Machine-learning estimates, not calculations

We ran ML-estimated r²SCAN+rVV10 on a ZnO(10-10) (P6_3mc)/InGaO3(10-12) (P6_3/mmc) stack and found that its W_sep is 1.23 J/m2.
We ran ML-estimated r²SCAN+rVV10 on a Be(0001) (P6_3/mmc)/Pt(100) (Fm-3m) stack and found that its W_sep is 5.28 J/m2.
We ran ML-estimated r²SCAN+rVV10 on a LaSe(100) (Fm-3m)/CuInSe2(110) (I-42d) stack (remark: this method failed a lab check: work of separation) and found that its W_sep is 1.24 J/m2.
When an YB4(110) (P4/mbm)/InSe(0001) (R3m) stack is calculated with ML-estimated r²SCAN+rVV10 (remark: this method failed a lab check: work of separation), the W_sep is 1.03 J/m2.
When Pmmn Ag3Sn(100) on Cmce Ga(111) is calculated with ML-estimated r²SCAN+rVV10, the W_sep is 1.49 J/m2.
When a CaO2(001) (I4/mmm)/MgO2H2(0001) (P-3m1) stack is calculated with ML-estimated r²SCAN+rVV10, the W_sep is 0.41 J/m2.
We ran ML-estimated r²SCAN+rVV10 on Zn(0001) on NbN(001) (rock salt structure) (remark: this method has passed no lab check, and failed one on pairs that react) and found that its W_sep is 1.28 J/m2.
We ran ML-estimated r²SCAN+rVV10 on Ir(111) in contact with Y-terminated YB2(0001) (remark: this method has passed no lab check, and failed one on pairs that react) and found that its W_sep is 4.4 J/m2.
We ran ML-estimated r²SCAN+rVV10 on Pm-3m ZrRu(110) on I4/mmm MoSi2(110) and found that its W_sep is 4.06 J/m2.
We ran ML-estimated r²SCAN+rVV10 on Pt3Sn(111) in contact with VN(110) (remark: this method has passed no lab check, and failed one on pairs that react) and found that its W_sep is 2.8 J/m2.
We ran ML-estimated r²SCAN+rVV10 on I4/mcm V5Si3(101) on Pbcn Mo2C(010) and found that its W_sep is 5.28 J/m2.
We ran ML-estimated r²SCAN+rVV10 on Fd-3m Lu2Ti2O7(100) on R-3m BaSiF6(10-10) and found that its W_sep is 0.65 J/m2.
When an YSi2(001) (I4_1/amd)/VB2(10-11) (P6/mmm) stack is calculated with ML-estimated r²SCAN+rVV10, the W_sep is 2.49 J/m2.
When a V(100) (Im-3m)/NbP(001) (I4_1md) stack is calculated with ML-estimated r²SCAN+rVV10, the W_sep is 4.58 J/m2.
When an YRh2(100) (Fd-3m)/Nb5N6(10-10) (P6_3/mcm) stack is calculated with ML-estimated r²SCAN+rVV10, the W_sep is 3.86 J/m2.
We ran ML-estimated r²SCAN+rVV10 on an YB4(100) (P4/mbm)/Ag(110) (Fm-3m) stack and found that its W_sep is 2.33 J/m2.